Machine-learning estimates, not calculations

1. LaRh(111) [Cmcm]/Y3Ge5(001) [Fdd2] interface: ML-predicted r²SCAN+rVV10 W_sep 2.2 J m⁻²